Calculated results with some random noise added

approximate HSE06 predicts that the Hf_{Al}–F_{O} complex in α-Al₂O₃ has a (0/-) thermodynamic transition level above the valence band edge of 7.24 eV. approximate HSE06 predicts that Lu on Hf's site next to N on O's site in monoclinic HfO2 (P21/c) (remark: the host may rearrange around Lu_Hf–N_O(+4); the host may rearrange around Lu_Hf–N_O(+3)) has a (4+/3+) thermodynamic transition level above the valence band edge of 0.49 eV.